ML estimates (not first-principles results).

Q: What does ML-r²SCAN give for Mg2PtZn in Cmcm?
A: The imaginary part of the interband dielectric function at 3 eV is 9.0.

Task: estimate the ML-r²SCAN result for Co4RuAl5 in P4/mmm.
Answer: imaginary part of the interband dielectric function at 3 eV 9.6

Task: estimate the ML-r²SCAN result for Y5CoCu2 in Pbam.
Answer: imaginary part of the interband dielectric function at 3 eV 10.0

Task: estimate the ML-r²SCAN result for Ca2Mg5Ag5 in Pmmm.
Answer: imaginary part of the interband dielectric function at 3 eV 3.69

Q: What does ML-r2SCAN+rVV10 give for NiBi2Te in R-3m?
A: The imaginary part of the interband dielectric function at 3 eV is 13.8.

Task: estimate the ML-r²SCAN result for Na2Ca3V2N5 in Pmm2.
Answer: imaginary part of the interband dielectric function at 3 eV 2.54

Task: estimate the ML-r²SCAN result for Hf3Zr7Sc3Sb3 in P-62m.
Answer: imaginary part of the interband dielectric function at 3 eV 14.2

Task: estimate the ML-r²SCAN result for Sc2Pd4MnGe3 in P-4m2.
Answer: imaginary part of the interband dielectric function at 3 eV 12.0

Q: What does ML-r²SCAN give for YZr6O8 in Fm-3m?
A: The imaginary part of the interband dielectric function at 3 eV is 3.75.

Q: What does ML-r²SCAN give for LaAu2Al in P4/mmm?
A: The imaginary part of the interband dielectric function at 3 eV is 7.73.

Q: What does ML-r²SCAN give for YZrB4 in Pmmm?
A: The imaginary part of the interband dielectric function at 3 eV is 12.4.

Task: estimate the ML-r²SCAN result for Cu5NiAgPd in I4/mmm.
Answer: imaginary part of the interband dielectric function at 3 eV 9.0

Q: What does ML-r²SCAN give for Sb5PdSe4 in C2/m?
A: The imaginary part of the interband dielectric function at 3 eV is 16.5.

Q: What does ML-r²SCAN give for BaLa2HfP4 in P2/m?
A: The imaginary part of the interband dielectric function at 3 eV is 8.0.

Q: What does ML-r²SCAN give for Y2ScSn2 in P4/mbm?
A: The imaginary part of the interband dielectric function at 3 eV is 11.6.

Q: What does ML-r²SCAN give for Co2Ni2Pt in C2/m?
A: The imaginary part of the interband dielectric function at 3 eV is 14.0.

Q: What does ML-r²SCAN give for Ti2Nb6Zn6Ga3Pt11 in Pm?
A: The imaginary part of the interband dielectric function at 3 eV is 18.7.

Q: What does ML-r2SCAN+rVV10 give for Sn3BiAs4 in Cmmm?
A: The imaginary part of the interband dielectric function at 3 eV is 9.8.

Task: estimate the ML-r²SCAN result for ZrTi8Ni2P4 in P4/mcc.
Answer: imaginary part of the interband dielectric function at 3 eV 14.4

Q: What does ML-r²SCAN give for YRh4Pd8 in I4/mmm?
A: The imaginary part of the interband dielectric function at 3 eV is 13.7.

Task: estimate the ML-r²SCAN result for Bi4AlGe3 in Cmmm.
Answer: imaginary part of the interband dielectric function at 3 eV 11.2

Task: estimate the ML-r²SCAN result for Mg3In in Pm-3m.
Answer: imaginary part of the interband dielectric function at 3 eV 5.81

Q: What does ML-r²SCAN give for La2Hf2Al3NiIr4Au6 in P-62m?
A: The imaginary part of the interband dielectric function at 3 eV is 13.9.

Q: What does ML-r²SCAN give for SrY2Cu12Pt15 in P4/mmm?
A: The imaginary part of the interband dielectric function at 3 eV is 13.1.

Task: estimate the ML-r²SCAN result for Ni2Cu2Ir in C2/m.
Answer: imaginary part of the interband dielectric function at 3 eV 13.2

Q: What does ML-r²SCAN give for Ti2SnSi in Amm2?
A: The imaginary part of the interband dielectric function at 3 eV is 13.6.

Task: estimate the ML-r²SCAN result for LaMg8Ga4Co in I-4.
Answer: imaginary part of the interband dielectric function at 3 eV 14.0

Task: estimate the ML-r²SCAN result for Sc2CuPdGa4 in Amm2.
Answer: imaginary part of the interband dielectric function at 3 eV 14.9

Q: What does ML-r²SCAN give for Y3Pt5Zn in Imma?
A: The imaginary part of the interband dielectric function at 3 eV is 13.3.

Q: What does ML-r²SCAN give for TlCu2F4 in C2/c?
A: The imaginary part of the interband dielectric function at 3 eV is 0.435.

Q: What does ML-r²SCAN give for BaCd4Ge2 in Cmmm?
A: The imaginary part of the interband dielectric function at 3 eV is 16.3.

Task: estimate the ML-r²SCAN result for Mg4Ag3Zn2 in C2/m.
Answer: imaginary part of the interband dielectric function at 3 eV 6.06